Calculated results with some random noise added

According to approximate HSE06, the calcium–zinc complex (Ca$_{\mathrm{Al}}$–Zn$_{\mathrm{Al}}$) in sapphire (Al$_{2}$O$_{3}$) has a binding energy for E$_{F}$ = E$_{v}$ + E$_{g}$/2 (energy released on pairing) of -0.77 eV.

At the approximate HSE06 level, the tin–vacancy complex (Sn$_{\mathrm{Hf}}$–Vac$_{\mathrm{Hf}}$) in monoclinic HfO$_{2}$ (remark: the host may rearrange around Sn_Hf–v_Hf(0); Sn_Hf–v_Hf can rearrange into a lower defect; the host may rearrange around v_Hf(0)) shows a binding energy for neutral defects (energy released on pairing) of -0.6 eV.

According to approximate HSE06, the gallium–chromium complex (Ga$_{\mathrm{Si}}$–Cr$_{\mathrm{i}}$) in Si has a binding energy for neutral defects (energy released on pairing) of 1.1 eV.

At the approximate HSE06 level, the gallium–lanthanum complex (Ga$_{\mathrm{Zr}}$–La$_{\mathrm{Zr}}$) in monoclinic ZrO$_{2}$ shows a binding energy for Ga$_{\mathrm{Zr}}^{-}$ + La$_{\mathrm{Zr}}^{-}$ -> (Ga$_{\mathrm{Zr}}$–La$_{\mathrm{Zr}}$)$^{2-}$ (energy released on pairing) of 0.3 eV.

According to approximate r2SCAN, K migration by the interstitial mechanism in SiC [F-43m] (3C, charge +1, unpaired electrons: 2) (remark: If the spin changes on the way, to 0 unpaired electrons, the barrier in r2SCAN could be as low as 1.42 eV; If the spin changes on the way, to 0 unpaired electrons, the barrier in HSE06 could be as low as 1.24 eV) has an E$_{mig}$ for 3D diffusion of 1.79 eV.